These calculated values have been blurred a little, so none is exact

Task: estimate the approximate HSE06 result for Ba on Hf's site next to C on O's site in monoclinic HfO2 (remark: the host may rearrange around Ba_Hf(0)).
Answer: E_B (neutral) 5.26 eV

Task: estimate the approximate HSE06 result for P occupying one Si site as a nearest neighbour of one N atom in place of a host C atom in zinc-blende SiC.
Answer: binding energy of the pair in charge state +2 -1.02 eV

Q: What does approximate HSE06 give for a nearest-neighbor pair of gallium in place of one silicon atom and boron at a silicon site in α-quartz SiO2 in P3221?
A: The fixed-charge binding energy for B_Si(-1) + Ga_Si(-1) → B_Si–Ga_Si(-2) is -1.19 eV.

Task: estimate the approximate HSE06 result for N at an O site next to a missing Al atom in α-Al2O3 (remark: N_O–v_Al can rearrange into a lower defect; v_Al can rearrange into a lower defect).
Answer: charge-conserving binding energy for N_O(0) + v_Al(-1) → N_O–v_Al(-1) 2.63 eV